Properties predicted by machine learning (not simulated directly).

Zr₂ON₂ in R-3m
functional: ML-evGW0
predicted Eg: 2.86 eV

Zn(0001) on a Sr-terminated SrVO₃(001) substrate
functional: ML-r²SCAN+rVV10
remark: this method failed a lab check
work of separation W_sep: 0.83 J/m2

Ti3Ni3Sb4 in I-43d
functional: ML-r²SCAN+rVV10, quasi-harmonic to first order
r2SCAN-calculated average linear thermal expansivity at T = 300 K: 11.8 ppm/°C

Ga₄Cu₆Y in P-6m2
functional: ML-DFT-r2SCAN
ΔHf: -0.26 eV/atom

CdSmCsS₃ in Cmcm, missing sulfur atom (v_S), at the chemical potential limit most favorable to the defect
functional: ML-r²SCAN with HSE06 band edges
remark: further charges may be stable
formation energy (EF = Eg/2): 1.33 eV

TaO₅P in Pna2₁
functional: ML-DFT-r2SCAN
ΔHf: -2.82 eV/atom

Sb₀.₁₁S₀.₈₉ glass
functional: ML-DFT-r2SCAN
remark: a learned potential made the glass
static dielectric constant: 7.15

NaBaGeNbO₆ in F-43m
functional: ML-DFT-HSE06
predicted Eg: 4.54 eV

AlNiSc₂ in P4/mmm
functional: ML-DFT-r2SCAN
bare plasma frequency ωpl: 4.33 eV

Y₀.₅₅Si₀.₂₁Hf₀.₁₃La₀.₁₁O₁.₆₇ glass
functional: ML-r²SCAN with HSE06's shift
remark: a learned potential made the glass; this method failed a lab check
predicted band gap energy by the Tauc method: 5.71 eV

AlNb₃C₂ in P6₃/mmc
functional: ML-DFT-r2SCAN
remark: without LO-TO splitting
maximum zone-center phonon frequency (no LO-TO splitting): 652 cm-1

Ge₀.₄₃Te₀.₃₅S₀.₂₂ glass
functional: ML-r²SCAN+rVV10
remark: a learned potential made the glass
mass density: 4.74 g/cm3